Zr₄₃Ni₃₁Ta₁₇Si₉ metallic glass; ML-r2SCAN (remark: a learned potential made the glass); mean bond length: 2.917 Å
orthorhombic Zn₂NbTi₃ (Cmmm); ML-r2SCAN; elastic constant (C11): 196 GPa